Predictions of a model fitted to DFT for known or invented materials.

[ML-r2SCAN+rVV10] Ag₃Sn (001) with a BiCuS₂ (100) overlayer: shortest distance across = 2.5 Å
[ML-DFT-r2SCAN] Mn₃Ga₂Ge₂ [Immm, orthorhombic]: reflectance (650 nm) = 53 %
[ML-DFT-r2SCAN] La₂PdPt₃ [R3̄m, rhombohedral]: elastic constant (C13) = 102 GPa
[ML-r2SCAN shifted to the HSE06 gap with spin–orbit coupling] BaYbBr4 [Cmmm]: refractive index at 589 nm = 1.8